MnPb(BO3)2 (P-1) by ML-r2SCAN+U and HSE06 => static dielectric constant κ 15.1
YPaSe4 (R-3m) by ML-r2SCANh => static dielectric constant κ 23.1
Ba4MoN4Cl2 (P21/m) by ML-r2SCAN and r2SCAN+rVV10 => static dielectric constant κ 12.2
CsGaF2 (Ima2) by ML-r2SCANh => static dielectric constant κ 8.0
Sr3Ta2Ga2I6O8 (Pmn21) by ML-r²SCAN => static dielectric constant κ 11.6
TiRu2O7 (C2221) by ML-r2SCAN+rVV10 => static dielectric constant κ 71
MgPt2O5 (Pnma) by ML-r2SCAN+U and PBEsol+U => static dielectric constant κ 11.7
Na4Ga3Si3O12Cl (P-1) by ML-r²SCAN => static dielectric constant κ 5.33